# Predictions of a model fitted to DFT for materials that may not exist (not simulated directly)

Calculations on Al_Mg in MgSeO4 [Cmcm] with ML-r²SCAN with HSE06 band edges (remark: further charges may be stable) yield a (+/0) donor level above the valence band of 3.9 eV. With ML-r2SCAN meta-GGA, we obtain for Nb4Sb3Te [P6_3/mmc] a K_0 of 124 GPa. Calculations on a-SiO2/a-HfO2 (oxide layer: 50% Ag + 50% Mg) with ML-r2SCAN meta-GGA (remark: a learned potential made the glass; this method failed a lab check; the HfO2 is largely crystalline) yield a threshold voltage shift ΔV_th of -0.79 V. Calculations on P63/mmc TaS2(0001) on P-4m2 InGaAs2(100) [zincblende (110)] with ML-r²SCAN+rVV10 with HSE06 band edges (remark: this method failed a lab check) yield a Φ_Bn of 0.5 eV. Calculations on AgLi15B16 [I4/mmm] with ML-r2SCAN meta-GGA yield a K_0 of 61 GPa. With ML-r²SCAN+rVV10, we obtain for a Sb(0001) contact to ML WSi2N4 a rigid work of separation of 0.2 J m-2. With an ML model of a learned potential, we obtain for amorphous Ge12Se88 (at.%) a density ρ of 4.0 g cm⁻³. With an ML model of a learned potential, we obtain for amorphous Ge32Se45Te23 a density ρ of 4.5 g cm⁻³. With ML-r²SCAN+rVV10, we obtain for SnCeCs2Te4 [P2/m] a ΔE_f of -1.2 eV/atom. With ML-r2SCAN meta-GGA, we obtain for a neutral In vacancy in Rh2HfIn [I4/mmm] (In-rich) an E_f of 2.8 eV. With ML-r²SCAN+rVV10, we obtain for amorphous B0.78Al0.11Si0.11O0.622N0.622 (remark: a learned potential made the glass) a formation energy relative to the pure elements of -1.7 eV/atom. Calculations on CoMgAs2O7 [C2] with ML-r²SCAN+U+rVV10 and HSE06 yield an ε_s of 10. Calculations on perovskite VErO3 with ML-r2SCAN meta-GGA yield an optical dielectric constant of 5.5. Calculations on Mo_N in C11H7NO6 [P-1] with an ML model of the study of a defect (r²SCAN, against HSE06's band edges) (remark: further charges may be stable) yield a mid-gap defect formation energy in the most favourable chemical-potential limit of 2.5 eV. With ML-r²SCAN+rVV10 with HSE06 band edges, we obtain for a NiSi2(111) contact to ML BiOCl (remark: this method failed a lab check) a Φ_Bn of -0.1 eV. With an ML model of the study of a defect (r²SCAN+rVV10, against HSE06's band edges), we obtain for Si_P in Ag2LiP3S9 [C2/m] (remark: further charges may be stable) a mid-gap defect formation energy in the most favourable chemical-potential limit of 0.2 eV.